These calculated values have been blurred a little, so none is exact

When a vacancy of O next to a vacancy of O in beta-Ga2O3 (C2/m) is calculated with approximate HSE06, the binding energy for v_O(0) + v_O(+2) → v_O–v_O(+2) is 0.92 eV. We ran approximate HSE06 on C on O's site next to Ca on Hf's site in monoclinic HfO2 and found that its (-1/-3) level measured from the valence band maximum is 3.82 eV. We ran approximate HSE06 on Mg on Al's site next to a vacancy of La in rhombohedral LaAlO3 (remark: the host may rearrange around Mg_Al–v_La(+1); a lower state of Mg_Al–v_La(+1) may be missing) and found that its binding energy (attraction positive) for Mg_Al(0) + v_La(+1) → Mg_Al–v_La(+1) is 1.58 eV. We ran approximate HSE06 on Si in place of one Zr atom paired with Ti substituting for Zr in monoclinic ZrO2 (P21/c) and found that its transition level above valence band (+1/0) is 0.66 eV. We ran approximate HSE06 on Sc on Mg's site next to Ti on Mg's site in rock-salt MgO and found that its energy released by the reaction Sc_Mg(+1) + Ti_Mg(0) → Sc_Mg–Ti_Mg(+1) is 0.43 eV. We ran approximate HSE06 on a vacancy on the N site beside a C atom occupying a N site in wurtzite AlN (P63mc) and found that its ε(0/-1) referenced to the valence band edge is 4.69 eV. We ran approximate HSE06 on the Al_In-Ga_In complex in bixbyite In2O3 and found that its binding energy (positive if they attract) (Al_In(0) + Ga_In(0) → Al_In–Ga_In(0)) is 0.18 eV. We ran approximate HSE06 on a single Mn atom replacing Ga and the Li-on-Ga substitution on neighbouring sites in wurtzite GaN and found that its depth of the 0/-1 level below the CBM is 1.52 eV. When a nearest-neighbor pair of Ga at an Al site and Ga in place of one Al atom in θ-Al2O3 (C2/m) is calculated with approximate HSE06, the complex binding energy with E_F at mid-gap is 0.26 eV. When Ti(i) in the +4 charge state in GeO2 (P3121) (α-quartz) is calculated with approximate HSE06, the hopping barrier for long-range diffusion (along [0 0 1]) is 1.05 eV. We ran approximate HSE06 on Ge at a site normally held by C paired with a single P atom replacing C at nearest-neighbour distance in diamond and found that its binding energy of the pair in charge state +1 is -2.02 eV. When the -2 state of the O_Si–V_Si complex in SiC (F-43m) (3C, unpaired electrons: 2) is calculated with approximate r2SCAN (remark: If the spin changes on the way, to 0 unpaired electrons, the barrier in r2SCAN could be as low as 6.79 eV; If the spin changes on the way, to 0 unpaired electrons, the barrier in HSE06 could be as low as 6.85 eV; In r2SCAN, in the smaller cell, this record's own spin lies at only 7.41 eV at the highest saddle of the path with 0 unpaired electrons), the migration barrier (in all three dimensions) is 8.07 eV. When interstitially diffusing Ag with charge +1 in anatase TiO2 is calculated with approximate r2SCAN, the diffusion barrier (in all three dimensions) is 1.11 eV. When migration of interstitial potassium in ZnS (F-43m) (zinc-blende, charge +1) is calculated with approximate HSE06 (remark: The lowest form's or the saddle's largest moves, in the smaller cell and then in HSE06, add up to over 0.8 Å, so HSE06's value is less sure), the migration barrier (in all three dimensions) is 0.5 eV. When the +2 state of the Mg interstitial in Si3N4 (P63/m) (β-phase) is calculated with approximate HSE06, the hopping barrier for long-range diffusion (along [0 0 1]) is 0.29 eV. When Si occupying one Hf site next to a single Ga atom replacing Hf in HfZrO4 (Pc) (an ordered alloy) is calculated with approximate HSE06 (remark: the host may rearrange around Ga_Hf–Si_Hf(+1)), the transition level above valence band (+1/0) is 0.81 eV. We ran approximate HSE06 on a complex of P on the Si site and an extra, interstitial H atom in SiGe, ordered as zinc blende (the real alloy is random) (remark: P_Si(+1) can rearrange into a lower defect) and found that its fixed-charge binding energy (q = 0) is 0.17 eV. When the In_Cd-V_Cd pair in zinc-blende CdTe is calculated with approximate HSE06, the binding energy (positive if they attract) (In_Cd(+1) + v_Cd(0) → In_Cd–v_Cd(+1)) is 0.71 eV. When the B_Si-S_Si pair in diamond cubic Si is calculated with approximate HSE06, the binding energy of the complex formed via B_Si(-1) + S_Si(+1) → B_Si–S_Si(0) is 0.61 eV. We ran approximate HSE06 on the 1NN complex of a vacant N site with substitutional O on the N site in h-BN (remark: O_N–v_N(+1) has rearranged away from the named sites; O_N–v_N can rearrange into a lower defect) and found that its ε(+2/+1) referenced to the valence band edge is 2.35 eV. We ran approximate HSE06 on the As_Ga-As_Ga complex in zinc-blende GaAs (F-43m) (remark: the host may rearrange around As_Ga–As_Ga(0)) and found that its binding energy in the neutral charge state is -0.01 eV. When carbon on the oxygen site paired with a Hf_Si substitution in alpha-quartz SiO2 (P3221) is calculated with approximate HSE06 (remark: C_O–Hf_Si(+3) has rearranged away from the named sites; C_O–Hf_Si(+3) may not be converged; the host may rearrange around C_O–Hf_Si(+3)), the fixed-charge binding energy (q = +3) is 2.07 eV. We ran approximate HSE06 on the first-neighbour pair formed by one H atom in an interstitial position and a single Li atom replacing Zn in wurtzite ZnO (remark: Li_Zn probably holds its hole too weakly here) and found that its binding energy at E_F = the conduction band's bottom is 1.27 eV. We ran approximate HSE06 on Ca_i in the +2 charge state in YOF (R-3m) (rhombohedral) (remark: In r2SCAN the search met a form with two or more host atoms on other elements' sites, 2.2 eV under the path's top) and found that its migration energy (in all three dimensions) is 3.49 eV.